Q: What does ML-r²SCAN give for ErCuIn (space group P-62m)?
A: The lowest volume plasmon energy Ep is 13.1 eV.

Q: What does ML-r²SCAN give for Sr2Mg3Zn4Au3 (space group P63/mmc)?
A: The lowest volume plasmon energy Ep is 9.6 eV.

Q: What does ML-r²SCAN give for Mg2Si6GaGe (space group C2/m)?
A: The lowest volume plasmon energy Ep is 16.0 eV.

Q: What does ML-r²SCAN give for ErZr6Ga9Ni3Pt (space group P2/m)?
A: The lowest volume plasmon energy Ep is 15.8 eV.

Task: estimate the ML-r²SCAN result for BaMgZn2Si (space group Imm2).
Answer: lowest volume plasmon energy Ep 11.5 eV

Task: estimate the ML-r²SCAN+rVV10 result for HgSe2Bi2 (space group Pm-3m).
Answer: lowest volume plasmon energy Ep 8.1 eV

Task: estimate the ML-r²SCAN result for Hf10Mn20Zn2Ge3Mo3 (space group F-43m).
Answer: lowest volume plasmon energy Ep 18.3 eV

Task: estimate the ML-r²SCAN result for Ir2ZnIn (space group Fm-3m).
Answer: lowest volume plasmon energy Ep 17.6 eV

Q: What does ML-r²SCAN give for Nb3Zn3Ir2 (space group Amm2)?
A: The lowest volume plasmon energy Ep is 16.2 eV.

Task: estimate the ML-r²SCAN result for LaRhAl11 (space group C2/m).
Answer: lowest volume plasmon energy Ep 15.4 eV

Q: What does ML-r²SCAN give for Ba7SiAg3Ge21Pt (space group P-3m1)?
A: The lowest volume plasmon energy Ep is 12.5 eV.

Q: What does ML-r²SCAN give for ZrTa2BiPd5 (space group P3m1)?
A: The lowest volume plasmon energy Ep is 12.2 eV.

Q: What does ML-r²SCAN give for Ti5As2 (space group C2/c)?
A: The lowest volume plasmon energy Ep is 19.3 eV.

Q: What does ML-r²SCAN+rVV10 give for Sc4RuSeS2 (space group P2/m)?
A: The lowest volume plasmon energy Ep is 17.5 eV.

Task: estimate the ML-r²SCAN result for GeSbRh4S2 (space group P-6).
Answer: lowest volume plasmon energy Ep 20.7 eV

Q: What does ML-r²SCAN give for Co2MgFe2 (space group Fddd)?
A: The lowest volume plasmon energy Ep is 12.7 eV.

Task: estimate the ML-r²SCAN result for Ba4UAs3 (space group Imm2).
Answer: lowest volume plasmon energy Ep 9.7 eV

Q: What does ML-r²SCAN give for ScPtAu4 (space group P4/mmm)?
A: The lowest volume plasmon energy Ep is 11.5 eV.

Task: estimate the ML-r²SCAN result for PdLa4Zn5 (space group Cm).
Answer: lowest volume plasmon energy Ep 11.8 eV

Task: estimate the ML-r²SCAN+rVV10 result for YGaBi2 (space group P6/mmm).
Answer: lowest volume plasmon energy Ep 14.5 eV

Q: What does ML-r²SCAN give for V4Zn3 (space group P6/mmm)?
A: The lowest volume plasmon energy Ep is 16.5 eV.

Q: What does ML-r²SCAN give for ThSc2 (space group R-3m)?
A: The lowest volume plasmon energy Ep is 12.5 eV.

Q: What does ML-r²SCAN give for Ca4TaIn12 (space group Im-3m)?
A: The lowest volume plasmon energy Ep is 11.7 eV.

Task: estimate the ML-r²SCAN result for MgLiRhGa (space group Pmmm).
Answer: lowest volume plasmon energy Ep 14.6 eV